Estimates, from a fitted model

ML-estimated Young's modulus [GPa]
SbC₂N₁₀H₃ 21.1
Ta0.9Nb0.1Al 236
Ba₀.₉₂Ni₄Sb₄.₀₇Sn₇.₉₃ 106
BiAl₂AsO₇ 124
titanium copper phosphide (TiCu₃P) 169
Sm1.8Er0.2BaAl2O7 235
Nd₂Ge₂O₇ 148
Fe-Al-Ni-Cu compound FeAl₀.₈₅Ni₀.₁₅Cu₂ 169
hafnium tungsten carbide (Hf₀.₉W₀.₁C) [Fm3̄m] 451
NaB₃H₁₈C₅ 16.5
zirconium tantalum tungsten carbide (ZrTaWC₃) 475
LaAl0.59Ni4.41 154
Eu₃SbO₇ 189
manganese silicide (MnSi₂) 291
titanium vanadium carbide (Ti₀.₉₂V₀.₀₈C) 461
FeP0.93Ge0.07 297
La2S2O7 95
Sm-Dy compound Sm₀.₁Dy₀.₉ 56
titanium platinum oxide (Ti₂PtO) 220
Tm0.85Gd0.15 69
barium aluminum gadolinium oxide (BaAl₂Gd₂O₇) [I4/mmm] 241
C₆H₅CdO₈ 30.5
Ti-Ni compound Ti₀.₇Ni₂.₃ 250
CRh₃ [Pnma] 226
Ti₃AlC₀.₉₆O₀.₀₄Bi [P6₃/mmc] 191
Nb-Co compound Nb₉.₃₄Co₃.₆₆ [R3̄m] 203
Dy₂Te₂O₇ 104
Bi₂SBr₂O₁₁ 48.7
CoGe₀.₇₆Mn₃Si₀.₂₄ 212
Tm-Tb-Ni-Ga compound Tm₀.₉₆Tb₀.₀₄NiGa₂ 145
Zr-Sc compound Zr₀.₆Sc₀.₄ 86
barium tin platinum oxide (Ba₃SnPt₂O₉) 120